Surrogate-model predictions

{"formula": "Fm-3m Rh(111) on R-3m Sb(01-15)", "xc": "ML-estimated r2SCAN+rVV10", "ideal work of separation [J m-2]": 2.5}
{"formula": "Fm-3m ThGe(100) on Cmc21 BaZnF4(010)", "xc": "ML-estimated r2SCAN+rVV10", "remark": "this method failed a lab check: work of separation", "ideal work of separation [J m-2]": 0.85}
{"formula": "cubic TiN(100) on top of cubic Ar(100)", "xc": "ML-estimated r2SCAN+rVV10", "remark": "this method failed a lab check: work of separation", "ideal work of separation [J m-2]": 0.16}
{"formula": "tetragonal ZrSiS(001) on top of cubic ZnAl2O4(100)", "xc": "ML-estimated r2SCAN+rVV10", "remark": "this method failed a lab check: work of separation", "ideal work of separation [J m-2]": 1.36}
{"formula": "Ir(001)/N-terminated antiperovskite-type Ti3AlN(001) interface", "xc": "ML-estimated r2SCAN+rVV10", "remark": "this method has passed no lab check, and failed one on pairs that react", "ideal work of separation [J m-2]": 5.05}
{"formula": "orthorhombic CoB(001) on top of cubic SrTiO3(110)", "xc": "ML-estimated r2SCAN+rVV10", "remark": "this method failed a lab check: work of separation", "ideal work of separation [J m-2]": 1.6}
{"formula": "orthorhombic NiSi(111) on top of orthorhombic NiB(010)", "xc": "ML-estimated r2SCAN+rVV10", "ideal work of separation [J m-2]": 3.31}
{"formula": "K(110)/Co2Si-type Ni2Si(101) interface", "xc": "ML-estimated r2SCAN+rVV10", "remark": "this method has passed no lab check, and failed one on pairs that react", "ideal work of separation [J m-2]": 1.27}
{"formula": "Pd(001)/Si-terminated A15-type V3Si(111) interface", "xc": "ML-estimated r2SCAN+rVV10", "remark": "this method has passed no lab check, and failed one on pairs that react", "ideal work of separation [J m-2]": 4.63}
{"formula": "Ce(111)/anti-CdI2-type Nb2C(0001) interface", "xc": "ML-estimated r2SCAN+rVV10", "remark": "this method has passed no lab check, and failed one on pairs that react", "ideal work of separation [J m-2]": 3.35}
{"formula": "cubic NbO(100) on top of trigonal CaMg2As2(10-11)", "xc": "ML-estimated r2SCAN+rVV10", "remark": "this method failed a lab check: work of separation", "ideal work of separation [J m-2]": 1.34}
{"formula": "P63mc PbI2(0001) on I41/a SrZnF4(001)", "xc": "ML-estimated r2SCAN+rVV10", "ideal work of separation [J m-2]": 0.23}
{"formula": "Sn(100)/orthorhombic perovskite-type LaInO3(001) interface", "xc": "ML-estimated r2SCAN+rVV10", "remark": "this method failed a lab check: a work of adhesion's change between two substrates", "ideal work of separation [J m-2]": 0.9}
{"formula": "rhombohedral MgPSe3(0001) on top of 6H SiC(0001)B", "xc": "ML-estimated r2SCAN+rVV10", "ideal work of separation [J m-2]": 0.68}
{"formula": "orthorhombic IrGe(011) on top of tetragonal NbRu(110)", "xc": "ML-estimated r2SCAN+rVV10", "ideal work of separation [J m-2]": 4.1}
{"formula": "hexagonal V2GaC(0001) on top of trigonal Mg3Sb2(0001)", "xc": "ML-estimated r2SCAN+rVV10", "remark": "this method failed a lab check: work of separation", "ideal work of separation [J m-2]": 2.68}
{"formula": "I4/mcm Hf2Si(101) on P6/mmm YSi2(10-11)", "xc": "ML-estimated r2SCAN+rVV10", "ideal work of separation [J m-2]": 2.86}
{"formula": "C2/m NbTe2(20-1) on P-3m1 SnS2(0001)", "xc": "ML-estimated r2SCAN+rVV10", "remark": "this method failed a lab check: work of separation", "ideal work of separation [J m-2]": 0.3}
{"formula": "rhombohedral NiS(11-20) on top of orthorhombic Ta5B6(010)", "xc": "ML-estimated r2SCAN+rVV10", "ideal work of separation [J m-2]": 3.17}
{"formula": "P-3m1 Sc2C(0001) on I4/mmm MoSi2(101)", "xc": "ML-estimated r2SCAN+rVV10", "ideal work of separation [J m-2]": 3.48}
{"formula": "Cmcm NbB(001) on Fm-3m YH2(110)", "xc": "ML-estimated r2SCAN+rVV10", "ideal work of separation [J m-2]": 2.25}
{"formula": "hexagonal TaB2(10-11) on top of cubic HfB12(110)", "xc": "ML-estimated r2SCAN+rVV10", "ideal work of separation [J m-2]": 3.36}
{"formula": "tetragonal BiOF(001) on top of trigonal Rb2PtC2(10-10)", "xc": "ML-estimated r2SCAN+rVV10", "ideal work of separation [J m-2]": 0.32}
{"formula": "cubic TiIr3(111) on top of orthorhombic CoGe2(110)", "xc": "ML-estimated r2SCAN+rVV10", "ideal work of separation [J m-2]": 4}